Rough figures, taken from calculations and perturbed at random.

Property: partition energy (inside In0.25Ga0.75As less inside GaAs); system: Zn substituting for Ga or In at the In0.25Ga0.75As/GaAs(001) interface (1.56×10¹⁴ per cm²); approximate HSE value: about -0.1 eV.
Method: approximate r²SCAN; property: partition energy (inside Al0.25Ga0.75As less inside GaAs); structure: F as an interstitial at the interface of Al0.25Ga0.75As on GaAs(001) (1.56×10¹⁴ per cm²); value: -0.5 eV.
For Be substituting for Ga or In at the In0.25Ga0.75As/GaAs(001) interface (1.56×10¹⁴ per cm²), the partition energy (inside In0.25Ga0.75As less inside GaAs) at the approximate HSE level of theory is about -0.08 eV.
Going by approximate HSE, the partition energy (inside In0.5Al0.5As less inside InP) for Sc substituting for Al or In at the In0.5Al0.5As/InP(001) interface (1.43×10¹⁴ per cm²) should be about 0.2 eV.
We consider an interfacial Bi_Ge or Bi_Si defect in the Si0.5Ge0.5/Si(001) heterostructure (1.69×10¹⁴ per cm²) (remark: the alloy is an ordered stand-in), for which the approximate r²SCAN partition energy (inside Si0.5Ge0.5 less inside Si) is 0.0 eV.
Method: approximate HSE; property: partition energy (inside In0.5Al0.5As less inside InP); structure: Ga in place of Al or In at the interface of In0.5Al0.5As on InP(001) (1.43×10¹⁴ per cm²); value: -0.08 eV.
System: an interfacial Sb_Ge or Sb_Si defect in the Si0.5Ge0.5/Si(110) heterostructure (1.19×10¹⁴ per cm²) (remark: the alloy is an ordered stand-in); functional: approximate r²SCAN; partition energy (inside Si0.5Ge0.5 less inside Si): 0.09 eV.
For Br as an interstitial at the interface of Si0.5Ge0.5 on Si(111) (1.95×10¹⁴ per cm²) (remark: another sort of site lies lower; the alloy is an ordered stand-in), we find the approximate HSE partition energy (inside Si0.5Ge0.5 less inside Si) to be -0.3 eV.
Turning to Si substituting for Al or In at the In0.5Al0.5As/InP(001) interface (1.43×10¹⁴ per cm²), the approximate HSE partition energy (inside In0.5Al0.5As less inside InP) amounts to about 0.21 eV.
The approximate HSE value of the partition energy (inside Si0.5Ge0.5 less inside Si) for B in place of Ge or Si at the interface of Si0.5Ge0.5 on Si(001) (1.69×10¹⁴ per cm²) (remark: the alloy is an ordered stand-in) is -0.39 eV.
Here the partition energy (inside Si0.75Ge0.25 less inside Si) for an interfacial Te_Ge or Te_Si defect in the Si0.75Ge0.25/Si(001) heterostructure (1.69×10¹⁴ per cm²) (remark: the alloy is an ordered stand-in) is given by approximate r²SCAN as 0.0 eV.
